Estimated by a model fitted to DFT

## 4H-SiC, N atom at an interstitial site beside B in place of one C atom
estimated HSE06 results
remark: shallow levels aren't counted
ε(-1/-2) above the valence band maximum: 2.86 eV

## CdTe (F-43m), +3 state of Cr on interstitial sites, zinc-blende
ML-predicted r2SCAN results
diffusion barrier: 0.92 eV

## monoclinic ZrO2 (P21/c), Fe at a site normally held by Zr directly beside the C_O substitutional defect
surrogate HSE06 results
binding energy when E_F lies at the host's own trapped hole's level: 0.21 eV

## polar orthorhombic HfO2, C on O's site next to W on Hf's site
ML-predicted HSE06 results
binding energy (positive if they attract) (Fermi level at the host's own trapped hole's level): -1.83 eV